Estimates for ideal, clean interfaces

| Crystal | Theory | Remark | Work of separation [J m-2] |
|---|---|---|---|
| Pm-3m SrZrO3(110) on I-42d AgInS2(110) | estimated r²SCAN+rVV10 | - | 1.12 |
| I4/mmm Ca2ZnN2(001)/Pm-3m SrZrO3(100) stack | estimated r²SCAN+rVV10 | - | 1.63 |
| P42/mnm TaO2(110)/Pnma Sn2S3(001) stack | estimated r²SCAN+rVV10 | this method failed a lab check: work of separation | 0.74 |
| P4/mmm MnAl(001) on R-3m TlBiS2(10-14) | estimated r²SCAN+rVV10 | this method failed a lab check: work of separation | 2.06 |
| P63/mmc Hf3Al3C5(0001)/R-3m GeSb2Te4(0001) stack | estimated r²SCAN+rVV10 | this method failed a lab check: work of separation | 1.56 |
| Im-3m Nb(111)/Fm-3m PaN(111) stack | estimated r²SCAN+rVV10 | - | 3.69 |
| R-3m PtCoO2(0001)/Fm-3m ThN(100) stack | estimated r²SCAN+rVV10 | - | 5.2 |
| R-3m PdCoO2(01-12)/P31c Ge3N4(10-10) stack | estimated r²SCAN+rVV10 | this method failed a lab check: work of separation | 1.41 |
| Fm-3m YH2(110)/R-3c GaF3(01-12) stack | estimated r²SCAN+rVV10 | this method failed a lab check: work of separation | 2.8 |
| F-43m CuCl(110)/R-3m NaHF2(11-20) stack | estimated r²SCAN+rVV10 | - | 0.25 |
| Au(111) on CaO(001) (rock salt structure) | estimated r²SCAN+rVV10 | this method failed a lab check: a work of adhesion's change between two substrates | 0.83 |
| I4/mcm CuAl2(101)/Fm-3m YSb(100) stack | estimated r²SCAN+rVV10 | - | 1.22 |
| P6/mmm TiB2(10-11) on Pnma PtSi(011) | estimated r²SCAN+rVV10 | - | 2.72 |
| Pa-3 CuS2(100)/P-4m2 Ga2AsP(100) [zincblende (110)] stack | estimated r²SCAN+rVV10 | this method failed a lab check: work of separation | 0.7 |
| TiN(001)/HfSiO4(101) (zircon type) interface | estimated r²SCAN+rVV10 | this method failed a lab check: a work of adhesion's change between two substrates | 1.31 |
| P63/mmc Tb(10-10)/P4/nmm ZrS(001) stack | estimated r²SCAN+rVV10 | - | 1.97 |
| Pn-3m Cu2O(110)/Pm-3m SrZrO3(110) stack | estimated r²SCAN+rVV10 | - | 1.78 |
| Pm-3m LuMg(100)/I4/mmm WSi2(001) stack | estimated r²SCAN+rVV10 | - | 3.68 |
| P-6m2 WC(10-11)/Pnma ZrPtGe(100) stack | estimated r²SCAN+rVV10 | - | 4.64 |
| P-3m1 NiTe2(0001)/R-3m Ba3Nb2O8(0001) stack | estimated r²SCAN+rVV10 | this method failed a lab check: work of separation | 0.3 |
| P-31m Ta2N(11-2-1)/P4/mmm CoPt(101) stack | estimated r²SCAN+rVV10 | - | 4.19 |
| P42/mnm MoO2(101)/P6222 NbGe2(0001) stack | estimated r²SCAN+rVV10 | - | 2.19 |
| P63/mmc Dy(10-10)/P213 PtAl(100) stack | estimated r²SCAN+rVV10 | - | 3.09 |
| Fm-3m Cs2PtCl6(100) on I-42d AgInSe2(110) | estimated r²SCAN+rVV10 | - | 0.17 |